Estimates, from a fitted model

For each compound: ML-estimated band gap [eV]; ML-estimated mean atomic volume [Å³]
SnCl4: 4.64, 31.7
Ba5 Hf2 N6: 1.58, 21.0
Rb2LiVSe4 (Fddd): 1.67, 30.7
K2Se0.7Te0.3: 1.90, 39.8
Cl1 Pb4 S8 Sb3: 1.49, 25.2
Cs2Sn1.8Hg3Ge0.2S8: 2.59, 29.2
Dy1 Se2 Tl1: 1.49, 28.5
K1 Nb3 S10 Sr2: 1.55, 23.4